Machine-learning estimates, not calculations

triclinic HfZrO4(101) [baddeleyite (-101)] on a Ca2SiO4(100) substrate by surrogate r2SCAN+rVV10 -> work of separation (WoS) 2.15 J/m²
YSi(010) on a fcc Co(111) substrate by surrogate r2SCAN+rVV10 -> work of separation (WoS) 2.45 J/m²
Pm-3m LaZn(110) on Pnma CaSc2O4(001) by surrogate r2SCAN+rVV10 (remark: this method failed a lab check: work of separation) -> work of separation (WoS) 1.42 J/m²
I4/mcm W2B(001) on Fm-3m Ir(110) by surrogate r2SCAN+rVV10 -> work of separation (WoS) 6.46 J/m²
I4/mcm V5Si3(101) on P-31c Ti6O(10-10) by surrogate r2SCAN+rVV10 -> work of separation (WoS) 4.76 J/m²
P-3m1 Ni2In3(01-11) on P6/mmm VB2(10-12) by surrogate r2SCAN+rVV10 -> work of separation (WoS) 3.07 J/m²
PrMg(100) on a SiO2(001) [P41212] substrate by surrogate r2SCAN+rVV10 (remark: this method failed a lab check: work of separation) -> work of separation (WoS) 2.85 J/m²
NiSi2(111) on an In(110) substrate by surrogate r2SCAN+rVV10 -> work of separation (WoS) 1.41 J/m²
CoSi(110) on a HfW2(110) substrate by surrogate r2SCAN+rVV10 -> work of separation (WoS) 4.93 J/m²
Nb3Te(111) on a Ti4O5(101) substrate by surrogate r2SCAN+rVV10 -> work of separation (WoS) 3.38 J/m²
Nb2B3(010) on a BaTi2O5(001) substrate by surrogate r2SCAN+rVV10 (remark: this method failed a lab check: work of separation) -> work of separation (WoS) 1.25 J/m²
Pnnm FeSe2(101) on F-43m ZnS(100) by surrogate r2SCAN+rVV10 -> work of separation (WoS) 0.44 J/m²
Pd2B(010) on an AlTi4N3(0001) substrate by surrogate r2SCAN+rVV10 -> work of separation (WoS) 4.23 J/m²
ZnCl2(010) on a hexagonal MoTe2(0001) substrate by surrogate r2SCAN+rVV10 -> work of separation (WoS) 0.25 J/m²
Ru4Si3(001) on a CaHCl(001) substrate by surrogate r2SCAN+rVV10 (remark: this method failed a lab check: work of separation) -> work of separation (WoS) 0.37 J/m²
YPd3(100) on a Li(111) substrate by surrogate r2SCAN+rVV10 -> work of separation (WoS) 2.81 J/m²
HoTl(110) on a LiTa3O8(110) substrate by surrogate r2SCAN+rVV10 (remark: this method failed a lab check: work of separation) -> work of separation (WoS) 1.9 J/m²
Ir4Si5(100) on a HfGeTe4(010) substrate by surrogate r2SCAN+rVV10 (remark: this method failed a lab check: work of separation) -> work of separation (WoS) 0.57 J/m²
Pm-3m CoGa(110) on P3221 SiO2(10-11) by surrogate r2SCAN+rVV10 (remark: this method failed a lab check: work of separation) -> work of separation (WoS) 1.74 J/m²
V(100) on a LaMg3(100) substrate by surrogate r2SCAN+rVV10 -> work of separation (WoS) 2.18 J/m²
WSi2(110) on an YIr2(100) substrate by surrogate r2SCAN+rVV10 -> work of separation (WoS) 3.93 J/m²
TmIn3(100) on a Ca(100) substrate by surrogate r2SCAN+rVV10 -> work of separation (WoS) 1.64 J/m²
Ta(111) on an YH2(111) substrate by surrogate r2SCAN+rVV10 -> work of separation (WoS) 2.18 J/m²
Cmmm Ta5B6(010) on Fm-3m Al(100) by surrogate r2SCAN+rVV10 -> work of separation (WoS) 3.64 J/m²